Estimated by a model fitted to DFT

estimated r²SCAN+rVV10 run on tetragonal Ga2AsP(001) [zincblende (100)] on top of orthorhombic SrHfO3(010) finished: work of separation (WoS) = 1.53 J/m2
estimated r²SCAN+rVV10 run on cubic RbI(110) on top of orthorhombic K2PtS2(001) finished: work of separation (WoS) = 0.44 J/m2
estimated r²SCAN+rVV10 run on Pm-3m ErMg(100) on R-3m Bi(0001) finished: work of separation (WoS) = 1.9 J/m2
estimated r²SCAN+rVV10 run on Pmmn CuTe(001) on Fd-3m NdMg2(100) finished: work of separation (WoS) = 1.47 J/m2
estimated r²SCAN+rVV10 run on fcc Pd(111) on top of α-Ga(001) finished: work of separation (WoS) = 3.41 J/m2
estimated r²SCAN+rVV10 run on I4/mcm Zr2Ni(211) on Cmcm Pd3Te2(010) finished: work of separation (WoS) = 3.33 J/m2
estimated r²SCAN+rVV10 run on cubic TiC(100) on top of cubic Nb3Al2C(100) finished: work of separation (WoS) = 3.35 J/m2
estimated r²SCAN+rVV10 run on tetragonal W5Si3(100) on top of hexagonal Tc(10-11) finished: work of separation (WoS) = 4.34 J/m2